Within ML-DFT (r2SCAN), LaPdAu2In4 (R-3m) is found to have an interband ε2 (2 eV) of 21.
Within ML-r²SCAN+rVV10, Y9ZrHg3Te7 (Ibam) is found to have an interband ε2 (2 eV) of 9.
InTc2Ni12Au (P4/nmm) was studied in ML-DFT (r2SCAN), where its interband ε2 (2 eV) equals 29.
Within ML-DFT (r2SCAN), MgTi4C2N3 (Immm) is found to have an interband ε2 (2 eV) of 8.
BaPdP3 (Cmcm) was studied in ML-r²SCAN+rVV10, where its interband ε2 (2 eV) equals 9.
Within ML-DFT (r2SCAN), Hf2Ni2Pd (P4/mbm) is found to have an interband ε2 (2 eV) of 16.
AlZn2GaSb4 (I4mm) was studied in ML-r²SCAN+rVV10, where its interband ε2 (2 eV) equals 8.
YSi13 (Fm-3c) was studied in ML-DFT (r2SCAN), where its interband ε2 (2 eV) equals 8.
Within ML-DFT (r2SCAN), Ba3SrSb2O6 (P-3m1) is found to have an interband ε2 (2 eV) of 2.3.
Within ML-DFT (r2SCAN), Mg3Rh2Ni4 (C2/m) is found to have an interband ε2 (2 eV) of 20.
TiNbAu (Pnma) was studied in ML-DFT (r2SCAN), where its interband ε2 (2 eV) equals 27.
La6Pd16In7 (Fm-3m) was studied in ML-DFT (r2SCAN), where its interband ε2 (2 eV) equals 16.
Within ML-DFT (r2SCAN), LaMg2Pd2Au2 (R-3m) is found to have an interband ε2 (2 eV) of 11.
Within ML-DFT (r2SCAN), MgSc6GaIrPb3 (F-43m) is found to have an interband ε2 (2 eV) of 20.
I2Au4Zn3Ga (P-4m2) was studied in ML-DFT (r2SCAN), where its interband ε2 (2 eV) equals 17.
Within ML-DFT (r2SCAN), Ti6InGa9Ni6Ir2 (Cm) is found to have an interband ε2 (2 eV) of 25.
Cr4SnGe5W6 (R3m) was studied in ML-DFT (r2SCAN), where its interband ε2 (2 eV) equals 26.
InIr2 (Fd-3m) was studied in ML-DFT (r2SCAN), where its interband ε2 (2 eV) equals 38.
Within ML-DFT (r2SCAN), InGaSnPt12Au (P4/mmm) is found to have an interband ε2 (2 eV) of 33.
TaNbAl5Ga5Ru12 (P63/mmc) was studied in ML-DFT (r2SCAN), where its interband ε2 (2 eV) equals 18.
Nb14RuPt (Cmmm) was studied in ML-DFT (r2SCAN), where its interband ε2 (2 eV) equals 27.
PaSn8 (I4/mmm) was studied in ML-DFT (r2SCAN), where its interband ε2 (2 eV) equals 30.
CrPd2Ru (P4332) was studied in ML-DFT (r2SCAN), where its interband ε2 (2 eV) equals 28.
Zr7Al7Ru8Pt7Rh2 (C2/m) was studied in ML-DFT (r2SCAN), where its interband ε2 (2 eV) equals 23.
Within ML-DFT (r2SCAN), Ta3Cd3FeCu4S10 (P4/nmm) is found to have an interband ε2 (2 eV) of 5.9.
ScHfSe (P4/nmm) was studied in ML-DFT (r2SCAN), where its interband ε2 (2 eV) equals 11.
LaCd5Cu2 (Pmc21) was studied in ML-DFT (r2SCAN), where its interband ε2 (2 eV) equals 19.
Ba2Cd6Sn3 (P-62m) was studied in ML-DFT (r2SCAN), where its interband ε2 (2 eV) equals 28.
SrLaPd2Bi2 (P-3m1) was studied in ML-r²SCAN+rVV10, where its interband ε2 (2 eV) equals 14.
Within ML-DFT (r2SCAN), Ba2PtZr (P21/m) is found to have an interband ε2 (2 eV) of 12.
Within ML-DFT (r2SCAN), Au2CuSn (Imm2) is found to have an interband ε2 (2 eV) of 19.
Within ML-DFT (r2SCAN), RbAg3 (P-43m) is found to have an interband ε2 (2 eV) of 8.